We used a machine-learned model to estimate what the named method would give for every value below; these are not calculations or measurements. Some random noise has been added.

The ML-predicted HSE06 prediction for the neutral-state binding energy of one S atom in place of a host O atom and a vacant Hf site in adjacent positions in the HfO2 (Pca21) lattice is 3.9 eV.
Applied to Sb occupying one Mo site as a nearest neighbour of Fe on the Mo sublattice in monolayer MoSe2, ML-predicted HSE06 gives the binding energy (energy released when two neutral defects form a neutral pair) as 0.96 eV.
Here the pair binding energy (neutral charge states, negative if unbound) for a complex of Sb occupying one As site and the Sb_As substitutional defect at nearest-neighbour separation in zinc-blende BAs is given by ML-predicted HSE06 as 0.0 eV.
For the defect-pair binding energy (all species neutral, positive for attraction) of the W-on-Si substitution immediately neighbouring substitutional Sb on the O site in hafnon, HfSiO4, ML-predicted HSE06 yields 1.5 eV.
When a single Nb atom replacing Zn and Ni substituting for Zn in adjacent positions in the ZnO (P63mc) lattice (remark: all defects neutral) is treated with ML-predicted HSE06, the binding energy is about 1.8 eV.
ML-predicted HSE06 binding energy (drop in energy from two distant neutral defects to one neutral pair) for an extra Na atom on the monolayer directly beside substitutional P on the Se site in monolayer MoSe2: 2.05 eV.
The short answer is that the ML-predicted HSE06 pair binding energy (energy of the isolated neutral defects minus that of the neutral pair) for a pair of adjacent defects in anatase TiO2 comprising interstitial Fe and Al substituting for Ti is 3.61 eV.
Here the neutral-pair binding energy (positive when the pair is more stable than its separate neutral parts) for one Nb atom in an interstitial position in the first coordination shell of the Te_As substitutional defect in InGaAs2 is given by ML-predicted HSE06 as 0.00 eV.
Going by ML-predicted HSE06, the binding energy (neutral pair relative to its separate neutral parts, positive if bound) for monolayer MoS2 with an added N atom on top of the layer sitting right next to the Se_S substitutional defect should be -0.5 eV.
At the ML-predicted HSE06 level, the neutral binding energy (referenced to the two isolated neutral defects, positive if pairing is favoured) for a pair of adjacent defects in 3C-SiC comprising Ge occupying one Si site and a single Sc interstitial is about 1.05 eV.
The short answer is that the ML-predicted HSE06 association energy (energy released on pairing, with all species neutral) for the first-neighbour pair formed by an interstitial Co atom and the As_P substitutional defect in InP (F-43m) is about 0.5 eV.
